Surrogate-model predictions

Within surrogate r²SCAN+rVV10, Tl(0001) on Zr-ended SrZrO3(010) (orthorhombic perovskite structure) (remark: this method failed a lab check: a work of adhesion's change between two substrates) is found to have a work of separation of 0.61 J/m². PtIn2 (110) grown on Bi2O2S (110) was studied in surrogate r²SCAN+rVV10 (remark: this method failed a lab check: work of separation), where its work of separation equals 0.62 J/m².